Estimated by a model fitted to DFT

Compound	Symmetry	Case	Theory	Remark	Result
hexagonal La2O3	-	Ni_i interstitial next to an extra, interstitial O atom	ML-HSE06	-	binding energy associated with Ni_i(0) + O_i(-2) → Ni_i–O_i(-2) 0.55 eV
wurtzite ZnO	P63mc	Si on O's site next to interstitial vanadium (V, which isn't a vacancy)	ML-DFT-HSE06	shallow levels aren't counted	(2+/+) defect level above the top of the valence band 1.93 eV
monoclinic HfO2	-	substitutional Se on the O site in the first coordination shell of the F_O substitutional defect	surrogate HSE06	-	binding energy of the complex formed via F_O(+1) + Se_O(+4) → F_O–Se_O(+5) -0.58 eV
α-Al2O3	-	Sr occupying one Al site as a nearest neighbour of the Hf_Al substitutional defect	ML-estimated HSE06	-	binding energy (positive if they attract) (between neutral defects) 6.43 eV